Approximate values from a learned model for known or invented materials (not simulated directly):

Calculations on monoclinic LiPbPuO5 (lithium lead plutonium oxide) in C2/c with ML-r2SCAN+U+rVV10 yield a ΔEf of -2.14 eV/atom.

Calculations on the (112) face of tetragonal IrCuGe4 (iridium copper germanide) in I4/mcm with ML-r²SCAN yield a surface energy γ of 0.86 J m-2.

Calculations on the (211) face of cubic Al2Ag17Ge6 (aluminum silver germanide) in Im-3m with ML-r²SCAN yield a surface energy γ of 0.74 J m-2.

With ML-r2SCAN+rVV10 with HSE06 band edges, we obtain for CaCN2(11-20) with a LiPb(10-11) overlayer (remark: this method failed a lab check) an electron injection barrier of 1.86 eV.

With ML-r2SCAN+rVV10, we obtain for P213 FeSi(100) on Fm-3m PbPo(110) (remark: this method failed a lab check) a work of separation (WoS) of 1.56 J m-2.

With ML-r²SCAN, we obtain for TiGe2N4 in P21/m a static dielectric constant κ of 13.2.

With ML-r²SCAN, we obtain for In and Ti on each other's sites in Ti3InC in Pm-3m (charge: 0) a swap energy ΔE_swap for two nearby atoms of 3.92 eV.

Calculations on the (100) surface of Ba2RhO5 in Pna21 with ML-r²SCAN yield an ionization potential (IP) of 4.21 eV.

Calculations on the (120) surface of Y7Al16Sn in Amm2 with ML-r²SCAN yield a surface energy γ of 1.19 J m-2.

Calculations on a film of LaH2(111) on Si(111), coincidence cell 3 with ML-r2SCAN+rVV10 (remark: this method failed a lab check) yield a work of separation (WoS) of 2.24 J m-2.

Calculations on a film of hexagonal La(0001) on HfGeO4(001) with ML-r2SCAN+rVV10 (remark: this method failed a lab check) yield a work of separation (WoS) of 2.50 J m-2.

Calculations on tetragonal Rh2RuO6 (rhodium ruthenium oxide) in P42/mnm with ML-r²SCAN yield a ΔEf of -1.06 eV/atom.

With an ML model of the study of adsorption in HSE06 (starting from r2SCAN's structures), we obtain for the (211) face of tetragonal ErAl4As2 (erbium aluminum arsenide) in P42/mnm an E_ads(N) from HSE06 of -1.39 eV.

Calculations on P63mc PbI2(0001) [4H polytype] on Fm-3m SrS(100) with ML-r2SCAN+rVV10 (remark: this method failed a lab check) yield a work of separation (WoS) of 0.24 J m-2.

With ML-r2SCAN with HSE06 band edges, we obtain for the point defect Zr(K) in orthorhombic KGaS2 (potassium gallium sulfide) in Pmma (remark: further charges may be stable) a (+/0) level relative to the valence band maximum of 2.61 eV.

With ML-r2SCAN+rVV10 with HSE06 band edges, we obtain for P42/mnm TaO2(100) on F-43m AlSb(110) (remark: this method failed a lab check) an electron injection barrier of 1.08 eV.